Surrogate-model predictions

crystal  theory  remark  interfacial work of separation [J m⁻²]
Tl(0001)/rock salt-structured VN(110) interface  estimated r2SCAN+rVV10  this method has passed no lab check, and failed one on pairs that react  1.45
P-6m2 MoC(11-20) on Pm-3m ScAl3(110)  estimated r2SCAN+rVV10  -  3.17
Pnnm PtGe2(110) on R32 Ni3Se2(10-11)  estimated r2SCAN+rVV10  -  1.34
Co2MnGe(110)/CsICl2(01-12)  estimated r2SCAN+rVV10  this method failed a lab check: work of separation  1.18
YGe(111)/TiSi2(001) (Cmcm)  estimated r2SCAN+rVV10  -  2
HfC(100)/Ba2ZrO4(001)  estimated r2SCAN+rVV10  this method failed a lab check: work of separation  0.65
Immm Nb3B4(001) on R-3m KLaTe2(10-14)  estimated r2SCAN+rVV10  this method failed a lab check: work of separation  1.31
TaSb2(20-1)/Cu3VS4(110)  estimated r2SCAN+rVV10  this method failed a lab check: work of separation  0.83